Estimates, from a fitted model

# ML-estimated thermal conductivity λ [W/(m K)]; ML-estimated Debye temperature [K]; ML-estimated bulk modulus K [gigapascals]
CsP2: 1.02 158 14
GeTe3Cd: 0.64 166 31
B2Ca5Sb6: 1.87 235 43
Br7CsP2: 0.62 114 9
CdSb2Sn: 3.41 197 48
CdSiP1.7As0.3: 6.9 342 80
F9K3La2: 2.25 310 49
As2Pt4Zr: 4.57 208 180
Tl2MgMnTe4: 0.57 133 24
Sr5MgS6: 3.60 330 57
CoNdPb (No. 216): 1.81 209 78
Ga2Ni (No. 70): 59 351 120
Ca0.5Sn0.5S: 1.65 283 49
Fe3.9Co0.1C3: 9.0 537 200
Nb2PdS6: 13.0 269 51
Gd1.12Ir0.98Sn0.045Ga0.855: 9.4 218 110
FeI3: 1.11 120 13
CaGeN2: 13.4 515 130
As3BGa2: 14.4 396 90
CeO0.08S0.92: 6.8 301 80
KS8W2Y: 1.64 192 27
SrTm2Se4: 1.71 230 59
AsMnOS (No. 129): 3.31 265 37
Zr0.86Ti0.14CoSb (No. 216): 11.4 393 130
HgO4Te: 4.00 263 110
Ba0.9Sr0.1F2: 3.58 286 58
NaTlI2: 0.369 115 14
Ge3SbTe8Tl: 0.440 145 26
RbGaTe2 (I-42d): 1.33 145 18
NiO3Tb: 3.34 459 180
MgO7Se2: 3.72 357 36
La2ZrO4: 3.99 380 130